Machine-learning estimates, not calculations

According to surrogate HSE06, a single C interstitial immediately neighbouring an extra H atom between lattice sites in monoclinic HfO2 has a binding energy of the pair in charge state +3 of 0.29 eV.